Learned estimates of DFT results (not first-principles results):

Compound; Space group; Case; Theory; Result
tetragonal Er2Al8CrFeNi; P4/mmm; -; ML-DFT-r2SCAN; interband ε2 (3 eV) 17.2
YAlO2S; P4mm; -; ML-DFT-HSE06; electronic polarisability 8.7 Å³ per formula unit
monoclinic W2PCl8; P2; -; ML-r2SCAN+U+rVV10; elastic constant (C33) 26 GPa
orthorhombic BaSrCu2Ni2O4; Fdd2; at T = 300 K; ML-r2SCAN+U; frequency below which heat is carried (90%) 177 cm-1
LiSn2As2; P63/mmc; -; ML-DFT-r2SCAN; elastic constant (C44) 16.2 GPa
orthorhombic BaGdAuO3; Cmcm; -; ML-r2SCAN shifted to the HSE06 gap; onset of direct absorption at 10 per μm 4.26 eV
monoclinic Ba4Pt2Zn; Cm; -; ML-DFT-r2SCAN; lowest plasma frequency 1.53 eV
cubic WNiPt2; I23; -; ML-DFT-r2SCAN; density 18.4 g/cm³
monoclinic Sr7Cr8AgSe14O46; C2/c; -; ML-DFT-r2SCAN; vibrational free energy (298 K) 34 meV/atom
monoclinic Zr3Ni4As4; Pm; -; ML-DFT-r2SCAN; interband ε2 (0.75 eV) 32.5
monoclinic LaSc3Se6; P21/m; at T = 300 K; ML-DFT-r2SCAN; lattice thermal conductivity 2.22 W/(m K)
Ti4Ge3Sb5; P-42m; -; ML-DFT-r2SCAN; states at Fermi level with spin-orbit coupling 0.368 per eV per atom
BaCu2P2; I4/mmm; -; ML-DFT-r2SCAN; resistivity times mean free path along best axis 18.1 ×10⁻¹⁶ Ω m²
orthorhombic FrNa2BiS3; Pmmn; -; ML-r2SCAN+rVV10 shifted to the HSE06 gap; birefringence at 589 nm 0.190
CsZnMnCl5; C2/c; -; ML-r2SCAN+U+rVV10; magnetic moment 0.000 μB/atom
Li2ZrSi2O7; P-1; -; ML-DFT-r2SCAN; widest phonon gap 109 cm-1
orthorhombic La6SiZn5; Cmmm; -; ML-DFT-r2SCAN; absorption of a small sphere in water (400 to 700 nm) 17.8 μm²/μm³
orthorhombic La2CuSbS5; Ima2; -; ML-DFT-r2SCAN; largest clamped film e31f 0.82 C/m²
trigonal Ba3Au4In2Ga2; P-3; -; ML-DFT-r2SCAN; resistivity times mean free path along worst axis 37.3 ×10⁻¹⁶ Ω m²
monoclinic AgH2F3; C2/c; -; ML-DFT-r2SCAN; highest phonon frequency 2826 cm-1
eulytite-type Bi4Ge3O12; -; at T = 300 K; ML-DFT-r2SCAN; isochoric heat capacity 2.05 MJ/(m³ K)
orthorhombic Ba2PtSn; Amm2; -; ML-DFT-r2SCAN; reflectance (633 nm) 42.5 %
monoclinic Mg2Ge3O8; C2/m; -; ML-DFT-r2SCAN; vibrational free energy (200 K) 73.5 meV/atom
tetragonal Sc10Ga4TeAs3; P4/mmm; -; ML-DFT-r2SCAN; interband ε2 (2 eV) 15.2
Ca3Zn2Sb4; C2/m; -; ML-r2SCAN+rVV10; sunlight absorbed by an opaque piece 60.2 %
monoclinic S6H16Cl2GeN2; C2/c; -; ML-r2SCAN+rVV10; predicted least direct gap slope with log volume 0.03 eV
monoclinic Ce6Pt5Ga; P2/m; -; ML-DFT-r2SCAN; reflectance (dip in reflectance) 37.2 %
tetragonal LaRh4In6; I-42m; -; ML-DFT-r2SCAN; elastic constant (C33) 155 GPa
monoclinic Na3Mn(SnO3)(PO4); P21/m; -; ML-r2SCAN+U; Curie Weiss temperature -23 K
cubic Zr5Ti2Au31N38; Im-3m; -; ML-DFT-r2SCAN; Young's modulus 138 GPa
tetragonal La2TiRh4Sb3; P-4m2; -; ML-DFT-r2SCAN; resistivity times mean free path 28.5 ×10⁻¹⁶ Ω m²
monoclinic La6SiP2Te3; C2/m; -; ML-r2SCAN+rVV10; absorption of a small sphere in water (700 to 1350 nm) 9.9 μm²/μm³